Estimated by a model fitted to DFT

| crystal | space group | system | functional | remark | result |
|---|---|---|---|---|---|
| 2H-AlN | - | Fe_Al–Ga_Al pair | estimated HSE06 | shallow levels aren't counted | trap level Et − Ev (0/1+) 0.44 eV |
| monoclinic Ga₂O₃ | - | C_O–W_Ga pair | surrogate HSE06 | shallow levels aren't counted | trap level Et − Ev (1+/2+) 2.02 eV |
| θ-Al₂O₃ | - | Cu replacing Al complexed with vanadium in an interstitial position | estimated HSE06 | shallow levels aren't counted | trap level Et − Ev (2-/1-) 6.42 eV |
| bixbyite In₂O₃ | - | Cl_O–W_In pair | ML-estimated HSE06 | - | complex binding energy for Cl_O¹⁺ + W_In³⁺ + 2 e⁻ → (Cl_O–W_In)²⁺ (positive means attraction) -0.73 eV |
| rhombohedral LaAlO3 | R-3c | I on O's site next to interstitial Cr | ML-HSE06 | shallow levels aren't counted | trap depth Ec − Et (2+/3+) 2.81 eV |
| monoclinic HfO₂ | - | Cd_Hf–Hᵢ pair | ML-HSE06 | shallow levels aren't counted | trap level Et − Ev (3-/1-) 4.65 eV |
| ordered ferroelectric HfZrO₄ | Pc, monoclinic | diffusion of interstitial Ar, q=0 | surrogate r²SCAN | - | migration barrier 1.54 eV |
| diamond-cubic Ge | Fd-3m | Fe on Ge's site next to interstitial F | ML-estimated HSE06 | shallow levels aren't counted | trap level Et − Ev (1-/1+) 0.17 eV |
| alpha-quartz SiO₂ | - | Ba_Si–S_O pair | surrogate HSE06 | - | complex binding energy for Ba_Si¹⁺ + S_O¹⁺ → (Ba_Si–S_O)²⁺ (positive means attraction) 5.02 eV |
| rock-salt MgO | Fm3̄m, cubic | diffusion of interstitial Cr, q=0 | ML-predicted r²SCAN | - | migration barrier 0.61 eV |
| ZrSiO₄ | I4₁/amd, tetragonal | La_Zr–Ta_Zr pair | ML-estimated HSE06 | - | complex binding energy for La_Zr¹⁻ + Ta_Zr⁰ → (La_Zr–Ta_Zr)¹⁻ (positive means attraction) 0.13 eV |
| wurtzite GaN | P6₃mc, hexagonal | Ag_Ga–Y_Ga pair | ML-predicted HSE06 | - | complex binding energy for EF = Ev + Eg/2 (positive means attraction) 0.09 eV |
| anatase TiO₂ | I4₁/amd, tetragonal | diffusion of the As_O-V_O complex, q=-1 | estimated HSE06 | - | migration barrier 2.98 eV |
| bulk 2H-WSe₂ | P6₃/mmc, hexagonal | diffusion of interstitial Cu, q=0 | ML-estimated r²SCAN | - | migration barrier 0.75 eV |
| m-ZrO₂ | - | In_Zr–Liᵢ pair | surrogate HSE06 | - | complex binding energy for neutral pair from neutral constituents (positive means attraction) 4.94 eV |
| zinc-blende CdTe | F-43m | Ti on Cd's site next to a vacancy of Te | estimated HSE06 | shallow levels aren't counted | trap level Et − Ev (2+/3+) 0.11 eV |
| diamond cubic Si | Fd-3m | interstitial C next to interstitial Cl | ML-HSE06 | - | complex binding energy for Cᵢ¹⁻ + Clᵢ⁰ → (Cᵢ–Clᵢ)¹⁻ (positive means attraction) 2.23 eV |
| zinc-blende GaP | - | C_P–Na_Ga pair | ML-HSE06 | shallow levels aren't counted | trap level Et − Ev (2-/1-) 0.73 eV |
| zinc-blende BN | F4̄3m, cubic | diffusion of the Y_B-V_B complex, q=-3 | ML-r²SCAN | - | migration barrier 3.74 eV |
| β-Si3N4 | P63/m | C on N's site next to Ta on Si's site | ML-predicted HSE06 | - | complex binding energy for neutral pair from neutral constituents (positive means attraction) 2.83 eV |
| α-quartz GeO₂ | - | Mg_Ge–Sr_Ge pair | ML-predicted HSE06 | - | complex binding energy for Mg_Ge¹⁻ + Sr_Ge¹⁻ → (Mg_Ge–Sr_Ge)²⁻ (positive means attraction) 1.59 eV |
| SnO | P4/nmm | W migration by the interstitial mechanism, tetragonal, charge +3 | surrogate r²SCAN | - | migration barrier 1.28 eV |
| bixbyite Sc₂O₃ | Ia3̄, cubic | diffusion of the Nb_Sc-V_Sc complex, q=-2 | ML-HSE06 | - | migration barrier 3.02 eV |
| LiTaO3 | R3c | Y migration by the interstitial mechanism, rhombohedral, charge +3 | ML-estimated r²SCAN | - | migration barrier 2.8 eV |